Estimates for ideal, clean interfaces

ML-predicted r²SCAN+rVV10 predicts that cubic ScPt₃(110)/tetragonal TiH₂(101) has a work per unit area to separate the interface into two free surfaces of 3.5 J/m².
ML-predicted r²SCAN+rVV10 predicts that rhombohedral KNdS₂(0001)/rhombohedral MoS₂(0001) has a work per unit area to separate the interface into two free surfaces of 0.26 J/m².
ML-predicted r²SCAN+rVV10 gives hexagonal TiSe(101̄0)/tetragonal Ti₅Si₄(001) a work per unit area to separate the interface into two free surfaces of 2.61 J/m².
ML-predicted r²SCAN+rVV10 gives cubic Si(111)/rhombohedral TlErS₂(0001) a work per unit area to separate the interface into two free surfaces of 0.67 J/m².
ML-predicted r²SCAN+rVV10 predicts that Ni(111) on top of Si₂N₂O(010) (remark: this method failed its lab check) has a reversible work per unit area to separate the interface into two free surfaces of 2.46 J/m².
ML-predicted r²SCAN+rVV10 predicts that B2 SmRh(100)/cubic Yb(100) has a work per unit area to separate the interface into two free surfaces of 2.79 J/m².
ML-predicted r²SCAN+rVV10 predicts that Pm-3m NbIr3(111) on R-3m PtCoO2(0001) has a work per unit area to separate the interface into two free surfaces of 6.46 J/m².
ML-predicted r²SCAN+rVV10 predicts that body-centered cubic Ta(100)/trigonal La₂O₃(0001) (remark: this method failed a lab check: work of separation) has a work per unit area to separate the interface into two free surfaces of 2.12 J/m².